# Values estimated by a neural network

ML-r2SCAN+rVV10 run on GeS monolayer/Rh (111) finished: unrelaxed work of separation W_sep = 2.5 J m⁻²
ML-r2SCAN+rVV10 run on InSe monolayer/RuAl (110) finished: unrelaxed work of separation W_sep = 2.5 J m⁻²
ML-r2SCAN+rVV10 run on SnS monolayer/TaN (100) finished: unrelaxed work of separation W_sep = 2.6 J m⁻²
ML-r2SCAN+rVV10 run on monolayer SnS2 on AuAl2(111) finished: unrelaxed work of separation W_sep = 3.1 J m⁻²